1. In$_{0.5625}$Al$_{0.4375}$As$_{0.75}$P$_{0.25}$/GaAs$_{1-x}$Sb$_{x}$ (x = 0.5) on a (110) InAs substrate: ML-HSE06 + SOC (remark: this method failed a lab check) band offset VBM(In$_{0.5625}$Al$_{0.4375}$As$_{0.75}$P$_{0.25}$) − VBM(GaAs$_{0.5}$Sb$_{0.5}$) -0.60 eV
2. InAs$_{1-x}$P$_{x}$ (x = 0.375)/AlSb on a (001) InP substrate: ML-HSE06 + SOC (remark: this method failed a lab check) band offset VBM(InAs$_{0.625}$P$_{0.375}$) − VBM(AlSb) -0.52 eV
3. Al$_{x}$Ga$_{1-x}$As (x = 0.0625)/AlP on a (001) GaAs substrate: ML-HSE06 + SOC (remark: this method failed a lab check) band offset VBM(Al$_{0.0625}$Ga$_{0.9375}$As) − VBM(AlP) 0.89 eV
4. GaAs$_{1-x}$Sb$_{x}$ (x = 0.9375)/Cd$_{0.875}$Mg$_{0.125}$S$_{0.875}$Se$_{0.125}$ on a (110) InAs substrate: ML-HSE06 + SOC (remark: this method failed a lab check) band offset VBM(GaAs$_{0.0625}$Sb$_{0.9375}$) − VBM(Cd$_{0.875}$Mg$_{0.125}$S$_{0.875}$Se$_{0.125}$) 1.89 eV
5. Al$_{x}$Ga$_{1-x}$P (x = 0.8125)/GaP on a (001) GaAs substrate: ML-HSE06 + SOC (remark: this method failed a lab check) band offset VBM(Al$_{0.8125}$Ga$_{0.1875}$P) − VBM(GaP) -0.50 eV
6. Hg$_{x}$Zn$_{1-x}$Se (x = 0.125)/Zn$_{x}$Cd$_{1-x}$Se (x = 0.625) on a (110) GaAs substrate: ML-HSE06 + SOC (remark: this method failed a lab check) band offset VBM(Hg$_{0.125}$Zn$_{0.875}$Se) − VBM(Zn$_{0.625}$Cd$_{0.375}$Se) 0.01 eV
7. InP/Hg$_{0.1875}$Zn$_{0.8125}$Se$_{0.875}$Te$_{0.125}$ on a (001) InP substrate: ML-HSE06 + SOC (remark: this method failed a lab check) band offset VBM(InP) − VBM(Hg$_{0.1875}$Zn$_{0.8125}$Se$_{0.875}$Te$_{0.125}$) 0.01 eV
8. AlAs$_{1-x}$Sb$_{x}$ (x = 0.1875)/InP on a (001) In$_{0.375}$Al$_{0.625}$As substrate: ML-HSE06 + SOC (remark: this method failed a lab check) band offset VBM(AlAs$_{0.8125}$Sb$_{0.1875}$) − VBM(InP) 0.20 eV
9. Hg$_{x}$Zn$_{1-x}$S (x = 0.5)/AlP on a (001) GaAs$_{0.8125}$P$_{0.1875}$ substrate: ML-HSE06 + SOC (remark: this method failed a lab check) band offset VBM(Hg$_{0.5}$Zn$_{0.5}$S) − VBM(AlP) -0.20 eV
10. GaAs/Hg$_{x}$Zn$_{1-x}$S (x = 0.4375) on a (001) InP substrate: ML-HSE06 + SOC (remark: this method failed a lab check) band offset VBM(GaAs) − VBM(Hg$_{0.4375}$Zn$_{0.5625}$S) 0.93 eV
11. Ge/In$_{x}$Ga$_{1-x}$P (x = 0.125) on a (001) Si substrate: ML-HSE06 + SOC (remark: this method failed a lab check) band offset VBM(Ge) − VBM(In$_{0.125}$Ga$_{0.875}$P) 1.15 eV
12. ZnS$_{1-x}$Te$_{x}$ (x = 0.125)/ZnS$_{1-x}$Se$_{x}$ (x = 0.375) on a (001) GaAs substrate: ML-HSE06 + SOC (remark: this method failed a lab check) band offset VBM(ZnS$_{0.875}$Te$_{0.125}$) − VBM(ZnS$_{0.625}$Se$_{0.375}$) 0.22 eV